ML-r2SCAN gives amorphous Co72Nb17B11 (remark: a learned potential made the glass; the modulus is about 15% above a fully relaxed glass's) a Young's modulus of 165 GPa.

ML-r²SCAN+rVV10 predicts that Nb2Al2SiTeMo2O19 (C2/m, No. 12) has a bulk modulus of 112 GPa.